Estimated by a model fitted to DFT

Formula	Method	Remark	Work of separation [J/m²]
Fm-3m LiBr(100)/P63mc MgTe(11-20)	surrogate r2SCAN+rVV10	-	0.22
Pnma Co2Si(001)/I4/mcm Mo5Si3(110)	surrogate r2SCAN+rVV10	-	4.24
Fm-3m LaTe(100) on Fm-3m Rb2TeCl6(100)	surrogate r2SCAN+rVV10	this method failed a lab check: work of separation	0.37
Fm-3m Yb(111)/I4/mmm Bi2O2Se(112)	surrogate r2SCAN+rVV10	this method failed a lab check: work of separation	1.92
Fd-3m HfMo2(100)/R-3m Cs2O(0001)	surrogate r2SCAN+rVV10	this method failed a lab check: work of separation	0.68
Fd-3m Ti2C(100)/C2/m Ga2O3(100)	surrogate r2SCAN+rVV10	this method failed a lab check: work of separation	2.63
P4/nmm TmOI(001) on I4/mmm Sr2ZnN2(110)	surrogate r2SCAN+rVV10	-	0.36
P42/mnm TaO2(100)/P213 PdGa(100)	surrogate r2SCAN+rVV10	-	1.08
R-3m PdCoO2(01-15)/I4/mcm Fe2B(001)	surrogate r2SCAN+rVV10	-	3.07
Pm-3m FeRh(110)/Fm-3m TiN(100)	surrogate r2SCAN+rVV10	-	2.59
Fm-3m Fe3Al(100)/I4/mmm Sr2ZnN2(001)	surrogate r2SCAN+rVV10	this method failed a lab check: work of separation	2.34
I41/amd Mo2N(100)/P4/nmm ThOTe(001)	surrogate r2SCAN+rVV10	this method failed a lab check: work of separation	1